{"compound": "BaSnO3/PbHfO3 heterojunction (substrate: SrSnO3(001))", "method": "an ML model of a dielectric-dependent hybrid+SOC", "remark": "this method failed a lab check", "electron barrier from the first layer into the second [eV]": 1.35}
{"compound": "Sr2Zn2Zr3", "space_group": "C2/m, No. 12", "method": "ML-r2SCAN", "shear modulus [GPa]": 22.2}
{"compound": "ordered SmSe0.25S0.75", "space_group": "C2/m, No. 12", "system": "(31-5)-oriented surface", "method": "ML-RPBE", "adsorption energy of N by RPBE [eV]": 0.60}
{"compound": "a-Co–Zr–B (45 at.% Co, 16 at.% Zr and 39 at.% B)", "method": "ML-r2SCAN", "remark": "a learned potential made the glass; the modulus is about 15% above a fully relaxed glass's", "Young's modulus [GPa]": 204}
{"compound": "Ca2AsI(0001) on GdNbO4(110)", "method": "ML-r²SCAN+rVV10 with HSE06 band edges", "remark": "4f levels left out", "valence offset (film less substrate) [eV]": 1.40}
{"compound": "Al3CuS4Te", "space_group": "P1, No. 1", "method": "ML-r²SCAN and HSE06", "electronic permittivity": 5.35}
{"compound": "Co2Ga3Ni18RuY4", "space_group": "P4/mmm, No. 123", "method": "ML-r2SCAN", "formation energy [eV/atom]": -0.28}
{"compound": "BiSbSe3", "space_group": "Pnma, No. 62", "system": "substitutional Cl on the Se site, Δμ at the growth limit of lowest defect ΔHf", "method": "ML-r²SCAN+rVV10 with HSE06 band edges", "remark": "further charges may be stable", "formation energy with Fermi level in mid gap [eV]": -0.02}
{"compound": "W(110)/ZnO(10−10) (wurtzite structure)", "method": "ML-r²SCAN+rVV10", "remark": "this method failed a lab check", "work of separation [J/m²]": 2.40}
{"compound": "Ti2InN(0001)/ZnPtF6(01-12) stack", "method": "ML-r²SCAN+rVV10", "remark": "this method failed a lab check", "work of separation [J/m²]": 5.92}
{"compound": "FePt", "space_group": "P4/mmm, No. 123", "system": "(001)-oriented surface", "method": "ML-r2SCAN", "surface energy [J/m2]": 2.31}
{"compound": "GeNb", "space_group": "P213, No. 198", "method": "ML-r2SCAN", "remark": "without LO-TO splitting", "highest zone-center phonon [cm-1]": 277}
{"compound": "Sr2B2O5(101)/ZnV2O6(201) stack", "method": "ML-r²SCAN+rVV10", "remark": "this method failed a lab check", "work of separation [J/m²]": 0.85}
{"compound": "Al2NiSc", "space_group": "I4/mmm, No. 139", "method": "ML-r2SCAN", "bulk modulus [GPa]": 110}
{"compound": "ordered Si0.5Ge0.5", "space_group": "P63mc, No. 186", "system": "Si/Ge site exchange, charge: 0", "method": "ML-r²SCAN+rVV10", "energy to exchange two nearby atoms [eV]": 0.03}
{"compound": "La0.9Tm0.1O1.5 on a Si substrate", "method": "ML-r²SCAN with hybrid band edges", "remark": "a learned potential made the glass; this method failed a lab check; 4f levels left out", "electron barrier [eV]": 1.77}